Ta2CaN (space group P-3m1, #164)
functional: ML-r2SCAN+rVV10
transverse sound speed: 2.5 km/s